Machine-learning estimates, not calculations

Formula & Space group & Case & Theory & Remark & Result \\
\hline
2H-aluminium nitride & - & Ni_Al–Na_Al complex & ML-HSE & - & Eb (Fermi energy at the conduction band edge, energy released on pairing) -1.34 eV \\
beta-trisilicon tetranitride & No. 176 & Cr_i–Ti_Si complex & ML-predicted HSE & - & Eb ((Ti_Si–Cr_i)^0 formed from Ti_Si^0 + Cr_i^0, energy released on pairing) 1.48 eV \\
antiferrodistortive strontium titanium oxide & - & V_Sr–Si_Ti complex & ML-estimated HSE & shallow levels aren't counted & Ec − ε(0/-2) 2.72 eV \\
tetragonal zirconium oxide & No. 137 & migration of the vanadium interstitial, +2 charge state & ML-predicted r²SCAN & - & migration barrier 2.38 eV \\